According to ML-r2SCAN+rVV10, monoclinic Li7CdSbMo5O22 (P21, No. 4) has a K_0 of 51 GPa. At the ML-r2SCAN+rVV10 level, a cubic BaF2(110)/zircon-type HfSiO4(101) junction (remark: this method failed a lab check) shows an interface separation energy of 1.4 J/m^2.